Estimates, from a fitted model

For each compound: ML-estimated fundamental band gap [electronvolts]; ML-estimated melting point [K]; ML-estimated linear thermal expansion coefficient [10⁻⁶/K]
La2O2.1Se0.9 is 3.72, 2198, 10
Cs2TiAg2O4 is 3.00, 1135, 19
Ca15SP9BiF4 is 1.60, 1702, 16
Bi2 Br2 Cr1 O11 is 2.68, 760, 22
SeS0.85Ni0.15 is 1.45, 502, 26
Ag0.9P0.1Br is 2.19, 679, 29
Cu0.85Cl0.15ZnN is 1.64, 1375, 10
Cl6 H6 O20 Si1 is 7.68, 337, 42
P0.08Sb1.92Se3 is 1.18, 839, 20
Ag1 Ca1 F1 Se1 (No. 129) is 2.47, 1410, 19
AlZn2FeO5 is 2.39, 1754, 9
InHg4As5.3Br0.7 is 0.64, 796, 13
Eu1 O2 Tl1 is 2.37, 1602, 12
Ba2CoMoO5.7S0.3 is 1.39, 1734, 12
As3 Ge1 Na1 O7 is 4.21, 844, 19
TaIn0.9Co0.1O4 is 4.21, 1970, 4.8